# Neural-network predictions for possibly hypothetical materials (not first-principles results)

1. Gd4C3 (space group I-43d): ML-r²SCAN e⁻ polaron eff. mass 0.380 mₑ
2. Ba8Al3GaGe4P4 (space group P21/m): ML-r2SCAN+rVV10 and r2SCAN e⁻ polaron eff. mass 0.69 mₑ
3. LaY2Bi6S12Br3 (space group Ccc2): ML-r²SCAN e⁻ polaron eff. mass 0.58 mₑ
4. CaZnCl<sub>4</sub> (space group I4<sub>1</sub>/a): ML-r2SCAN+rVV10 and r2SCAN e⁻ polaron eff. mass 0.88 mₑ
5. K<sub>3</sub>In<sub>2</sub>GaSe<sub>6</sub> (space group C2): ML-r2SCAN+rVV10 and r2SCAN e⁻ polaron eff. mass 0.376 mₑ
6. Ba<sub>2</sub>BN<sub>2</sub>H (space group Pnma): ML-r²SCAN e⁻ polaron eff. mass 2.62 mₑ
7. NH<sub>4</sub>BAsO<sub>4</sub>F (space group Cc): ML-r2SCAN+rVV10 and r2SCAN e⁻ polaron eff. mass 1.03 mₑ
8. BaYAgTe<sub>3</sub> (space group Cmcm): ML-r2SCAN+rVV10 and r2SCAN e⁻ polaron eff. mass 0.70 mₑ
9. Bi3GaO6 (space group R-3): ML-r²SCAN e⁻ polaron eff. mass 1.80 mₑ
10. CsYZnTe<sub>3</sub> (space group Cmcm): ML-r2SCAN+rVV10 and r2SCAN e⁻ polaron eff. mass 0.74 mₑ
11. NaBaMoN<sub>3</sub> (space group C2/c): ML-r2SCAN+rVV10 and r2SCAN e⁻ polaron eff. mass 1.31 mₑ
12. Na<sub>2</sub>(OH)Br (space group P2<sub>1</sub>/m): ML-r2SCAN+rVV10 and r2SCAN e⁻ polaron eff. mass 0.70 mₑ